# Properties predicted by machine learning (not simulated directly)

orthorhombic La3YS6 [Cmc21], (110) surface plane; ML-r2SCAN+rVV10; ionisation energy: 5.4 eV
hexagonal Sm3NiAlO7 [P63], (11-20) surface plane; ML-r2SCAN+rVV10 (remark: 4f levels left out); ionisation energy: 4.0 eV